La₃Pd₃Ag (211) (C2/m, No. 12) by ML-r2SCAN -> work function 3.0 eV